Machine-learning estimates, not calculations

When F-43m InAs(100) on I-42d AgAlSe2(101) is calculated with estimated r2SCAN+rVV10, the separation work is 0.9 J/m2. We ran estimated r2SCAN+rVV10 on Cmcm ZrTe5(021) on Pm-3m HoRh(110) and found that its separation work is 1.8 J/m2. We ran estimated r2SCAN+rVV10 on Pm-3m ScRh3(100) on I4/mmm PbF4(001) (remark: this method failed a lab check: work of separation) and found that its separation work is 6.4 J/m2. We ran estimated r2SCAN+rVV10 on Pbcn FeAl3Si2(100) on Fm-3m Al(100) and found that its separation work is 2.1 J/m2. When a film of cubic HoTl(100) on monoclinic TaSb2(10-1) is calculated with estimated r2SCAN+rVV10, the separation work is 2.4 J/m2. When P213 PdGa(110) on C2/m Pt3Si(10-1) is calculated with estimated r2SCAN+rVV10, the separation work is 3.3 J/m2. We ran estimated r2SCAN+rVV10 on a film of CsCl-type HoHg(110) on orthorhombic Ag2BaSnS4(001) (remark: this method failed a lab check: work of separation) and found that its separation work is 1.9 J/m2. When a film of cubic TiIr3(111) on tetragonal Zr2Si(001) is calculated with estimated r2SCAN+rVV10, the separation work is 4.9 J/m2. When I4/mmm TiAl3(001) on P-3m1 CaI2(0001) is calculated with estimated r2SCAN+rVV10 (remark: this method failed a lab check: work of separation), the separation work is 0.4 J/m2. We ran estimated r2SCAN+rVV10 on a film of tetragonal BaNb7O9(001) on cubic MgPd(100) and found that its separation work is 1.4 J/m2. When a film of cubic V3Si(100) on cubic SrS(100) is calculated with estimated r2SCAN+rVV10 (remark: this method failed a lab check: work of separation), the separation work is 1 J/m2. We ran estimated r2SCAN+rVV10 on Fm-3m Ca(100) on Fm-3m YP(100) and found that its separation work is 1.3 J/m2. When Pnma SrNbO3(101) on C2/c NdB3O6(10-1) is calculated with estimated r2SCAN+rVV10 (remark: this method failed a lab check: work of separation), the separation work is 1.5 J/m2. When a film of Ta(110) on FeB-type HfSi(210) is calculated with estimated r2SCAN+rVV10 (remark: this method has passed no lab check, and failed one on pairs that react), the ideal work of separation (W_sep) is 4 J/m2. When P6/mmm YSi2(11-20) on Pbcn Mo2C(101) is calculated with estimated r2SCAN+rVV10, the separation work is 3.4 J/m2. We ran estimated r2SCAN+rVV10 on a film of hexagonal Be(0001) on cubic Mo3Ge(111) and found that its separation work is 3.9 J/m2. We ran estimated r2SCAN+rVV10 on Fm-3m NbN(100) on P4/nmm BaHI(001) (remark: this method failed a lab check: work of separation) and found that its separation work is 0.4 J/m2. We ran estimated r2SCAN+rVV10 on a film of monoclinic Ta2Se3(10-1) on fluorite CaF2(111) (remark: this method failed a lab check: work of separation) and found that its separation work is 0.4 J/m2. We ran estimated r2SCAN+rVV10 on a film of TiSi2(010) [Cmcm] on tetragonal SmSF(001) (remark: this method failed a lab check: work of separation) and found that its separation work is 1.7 J/m2. We ran estimated r2SCAN+rVV10 on P63/mcm Zr5Ge3(10-10) on Fd-3m SrPd2(110) and found that its separation work is 3.5 J/m2. When P4/mmm SrNb4O6(001) on Pm-3n Mo3Ga(110) is calculated with estimated r2SCAN+rVV10, the separation work is 2.3 J/m2. We ran estimated r2SCAN+rVV10 on a film of orthorhombic PdGe(111) on trigonal SnSe2(0001) (remark: this method failed a lab check: work of separation) and found that its separation work is 1 J/m2. When a film of cubic Fe(110) on rhombohedral RbTmS2(10-14) is calculated with estimated r2SCAN+rVV10 (remark: this method failed a lab check: work of separation), the separation work is 1.6 J/m2. When Im-3m W(100) on Pm-3m HoRh(110) is calculated with estimated r2SCAN+rVV10, the separation work is 4 J/m2.